Approximate values: calculated results with some random noise added.

Question: For the junction between germanium and gallium arsenide, coherently strained to (110)-oriented GaAs, what is the hole barrier from the first layer into the second in approximate HSE06 with spin–orbit coupling? Answer: 0.52 eV.
What does approximate HSE06 with spin–orbit coupling give for the hole barrier from the first layer into the second of the junction between Al0.25Ga0.75As0.875P0.125 and aluminum arsenide, coherently strained to (001)-oriented GaAs? 0.3 eV.
The hole barrier from the first layer into the second that approximate HSE06 with spin–orbit coupling assigns to the junction between InSb0.625As0.375 and Ga0.5625In0.4375Sb, coherently strained to (001)-oriented In0.4375Ga0.5625Sb (remark: a layer has next to no gap) is 0.2 eV.
Our approximate HSE06 with spin–orbit coupling estimate of the hole barrier from the first layer into the second for the junction between Ge0.25Si0.75 and Sn0.125Si0.875, coherently strained to (110)-oriented Si is -0.12 eV.
The value we adopt for the approximate HSE06 with spin–orbit coupling hole barrier from the first layer into the second of the junction between Ga0.6875Al0.3125N and aluminum nitride, coherently strained to (0001)-oriented Al0.3125Ga0.6875N (remark: this method failed a lab check: barrier for holes) is 0.4 eV.
Q: What is the approximate dielectric-dependent hybrid with spin–orbit coupling hole barrier from the first layer into the second for the junction between potassium tantalate and Sr0.5Pb0.5Zr0.5Sn0.5O3, coherently strained to (001)-oriented KTaO3? A: about -0.73 eV.
In this work, the hole barrier from the first layer into the second for the junction between Zn0.9375Mg0.0625O and Zn0.625Mg0.375O, coherently strained to (0001)-oriented ZnO (remark: this method failed a lab check: barrier for holes) at the approximate HSE06 with spin–orbit coupling level is 0.42 eV.
Method: approximate HSE06 with spin–orbit coupling; property: hole barrier from the first layer into the second; structure: MgTe/Zn0.125Cd0.875Se0.25Te0.75 on CdTe(110); value: -0.55 eV.
The hole barrier from the first layer into the second that approximate HSE06 with spin–orbit coupling assigns to the junction between Ge0.1875Si0.8125 and Sn0.03125Si0.96875, coherently strained to (001)-oriented Si0.5Ge0.5 is about 0.2 eV.
If approximate HSE06 with spin–orbit coupling is used for InAs/InAs0.375P0.625 on InAs(001), the resulting hole barrier from the first layer into the second is 0.3 eV.
The hole barrier from the first layer into the second for the junction between indium phosphide and Zn0.1875Cd0.3125Mg0.5Se, coherently strained to (110)-oriented InP, according to approximate HSE06 with spin–orbit coupling, is about 0.72 eV.
Here the hole barrier from the first layer into the second for the junction between barium titanate and barium stannate, coherently strained to (001)-oriented Sr0.5Pb0.5Zr0.5Hf0.5O3 is given by approximate dielectric-dependent hybrid with spin–orbit coupling as about 0.93 eV.
Turning to the junction between Ga0.1875Al0.8125P and aluminum phosphide, coherently strained to (001)-oriented GaP0.9375Sb0.0625, the approximate HSE06 with spin–orbit coupling hole barrier from the first layer into the second amounts to about 0.2 eV.
The predicted hole barrier from the first layer into the second for Al0.5Ga0.5As/GaP0.6875Sb0.3125 on GaAs0.8125P0.1875(001), using approximate HSE06 with spin–orbit coupling, is about -0.50 eV.
